Estimates, from a fitted model

Table. ML-estimated C_44 [GPa].
Cr2.6Mo0.4Si is 137
Cu2Ge (P6_3/mmc, No. 194) is 38.6
Cs9BSb4 is 5.1
HgIH is 5.2
Rb2SeBr6 (Fm-3m) is 9.4
Ni0.9Pd0.1 is 120
Cr0.22Re0.78O2 is 110
MnNbMo is 77
FeCoPt is 98
AlZn3Pt3F21 is 37.7
CoBr is 8.3
Fe4C (Pm-3m, No. 221) is 14.8
CeIn5Pd is 36.2
Ba2CeSbO6 is 52
MgHg3Ru2Se9 is 22.2
Ag0.98Pd0.02 is 47.6
Mo3W2O12 is 79
La0.6Y0.4 is 17.3
Al0.8Co6.29Si0.03W0.88 (Pm-3m, No. 221) is 168
Mo3Si7 (Im-3m) is 191
cubic perovskite CsMgF3 is 33.5
Mg2GeO3.96S0.04 is 77
InAs0.8P0.2S4 is 20.4
LiNbSe3 is 19.0
Hf1.4Nb0.6Ge is 86
Cr0.53V0.47O2 (P4_2/mnm, No. 136) is 77
Fe0.59Ni0.41 is 97
Rb2AgBiI6 is 7.5
Ca5Ge1.48Ru1.52 is 23.8
CsLaTa4O12 is 53
Sc0.2Ba0.8 is 9.7
Rb3CoSb2 is 7.3